Surrogate-model predictions for materials that may not exist (not first-principles results).

When Li1 O27 Ta27 (P4/mmm) is calculated with ML-r²SCAN, the bulk modulus is 277 GPa.

When Al1 La2 S6 Sc1 (P21/c) is calculated with ML-r²SCAN, the bulk modulus is 83 GPa.